# Learned estimates of DFT results

With ML-r2SCAN, we obtain for Ni3AuPt8 (R-3) an unscreened plasma energy of the conduction electrons of 4.52 eV. Calculations on Pd$_6$Au$_5$In (Immm) with ML-r2SCAN yield an unscreened plasma energy of the conduction electrons of 5.66 eV.